# Learned estimates of DFT results for materials that may not exist

[ML-r²SCAN with HSE06 band edges] Ba1 O7 Te2 Zn1 [Ama2], point defect N(O), growth conditions most conducive to defect formation (remark: further charges may be stable): E_form (EF at midgap) = 3.80 eV
[ML-r²SCAN] Co9 Ge4 Sm6 Sn4 [P-62m] (remark: 4f levels left out): predicted E_gap = 0.00 eV
[ML-r²SCAN] Hf7 Os8 Sc1 [P4/mmm]: heat of formation = -0.75 eV atom⁻¹
[ML-r²SCAN] Cr1 Ni9 Zr2 [P4/mmm]: predicted E_gap = 0.00 eV
[ML-HSE06] Ge1 Ho1 O4 Rh1 Se1 [I222] (remark: 4f levels left out): predicted E_gap = 2.24 eV
[ML-r²SCAN] TiPH [P-6m2]: G-modulus = 117 GPa
[ML-r²SCAN] Sn [I4_1/amd], dilute limit of Si doping: enthalpy of solution from the pure element = 0.95 eV
[ML-r²SCAN] Ru3O [Cmmm], (110) surface: electron work function = 4.95 eV
[ML-r²SCAN+U and HSE06] CoSiO4·H2O [C2/c]: clamped-ion dielectric permittivity ε(∞) = 3.24
[ML-r²SCAN+rVV10 with HSE06 band edges] Tl (0001) on top of HfSiO4 (101) (zircon type): Schottky barrier height for electrons = 3.34 eV
[ML-r²SCAN with HSE06 band edges] SiGe (001)–AuGa interface (remark: this method failed a lab check): Schottky barrier height for electrons = 0.82 eV
[ML-r²SCAN+rVV10] C8H4O4Sn [C2], (001) surface, from the bulk band edges: ionisation energy = 5.40 eV